{"compound": "CuYb2Cl5", "space_group": "C2/c", "method": "ML-DFT (r2SCAN)", "formation energy from the elements [eV/atom]": -2.16}
{"compound": "PrScSe3", "space_group": "Pnma", "method": "ML-hybrid DFT (HSE06)", "formation energy from the elements [eV/atom]": -2.08}
{"compound": "SrRh2YGa4", "space_group": "R-3m", "method": "ML-DFT (r2SCAN)", "formation energy from the elements [eV/atom]": -0.69}
{"compound": "Ba7EuMg8O16", "space_group": "Pm", "method": "ML-DFT (r2SCAN)", "formation energy from the elements [eV/atom]": -2.85}